Surrogate-model predictions

* Cmcm Sr₂Ta₂O₇(010)/Pnma CaZrO₃(001): ML-predicted r2SCAN+rVV10 W_sep 1.15 J/m²
* I4/mmm Y2BiO2(001) on Fm-3m CaF2(111): ML-predicted r2SCAN+rVV10 (remark: this method failed a lab check: work of separation) W_sep 0.71 J/m²
* Pm3̄m ScPd₃(110)/P6₃/mmc PtSn(101̄1): ML-predicted r2SCAN+rVV10 W_sep 3.14 J/m²
* Cmcm ZrGe₂(010)/P6/mmm YB₂(112̄0): ML-predicted r2SCAN+rVV10 W_sep 2.86 J/m²
* Fm3̄m ZrB₁₂(100)/Fm3̄m Mg₂Si(111): ML-predicted r2SCAN+rVV10 (remark: this method failed a lab check: work of separation) W_sep 2.08 J/m²
* I4₁md NbAs(001)/Cmcm ZrSi(010): ML-predicted r2SCAN+rVV10 W_sep 4.15 J/m²
* P6₃/mmc Mg(0001)/R3̄c GaF₃(0001): ML-predicted r2SCAN+rVV10 (remark: this method failed a lab check: work of separation) W_sep 2.07 J/m²
* P3₁21 Te(101̄0)/P4₂/mnm NiF₂(110): ML-predicted r2SCAN+rVV10 W_sep 0.28 J/m²
* P6₃/mmc Pt₂B(101̄0)/P3̄m1 CaI₂(0001): ML-predicted r2SCAN+rVV10 (remark: this method failed a lab check: work of separation) W_sep 0.3 J/m²
* R3̄m MoB₂(101̄1)/Im3̄m Na(110): ML-predicted r2SCAN+rVV10 W_sep 1.86 J/m²
* I4/mmm MoSi₂(110)/P3₁21 BeF₂(101̄0): ML-predicted r2SCAN+rVV10 (remark: this method failed a lab check: work of separation) W_sep 0.63 J/m²
* I4/mcm Pt₃Ge(101)/C2/m HgCdO₂(100): ML-predicted r2SCAN+rVV10 (remark: this method failed a lab check: work of separation) W_sep 1.33 J/m²
* R3̄m LiPb(112̄0)/I4/mcm CuAl₂(110): ML-predicted r2SCAN+rVV10 W_sep 1.31 J/m²
* film of Ce(001) on MgB₂(101̄1): ML-predicted r2SCAN+rVV10 (remark: this method has passed no lab check, and failed one on pairs that react) W_sep 2.71 J/m²
* R3̄m PdCoO₂(0001)/Pm3̄m TbZn(110): ML-predicted r2SCAN+rVV10 W_sep 5.06 J/m²
* Pa3̄ CuS₂(100)/P4₂/mnm IrO₂(101): ML-predicted r2SCAN+rVV10 W_sep 1.07 J/m²